Q: What does ML-r2SCAN+U shifted to the HSE06 gap give for CrGeOsO6 (space group No. 102)?
A: The optical constant n at 589 nm is 3.1.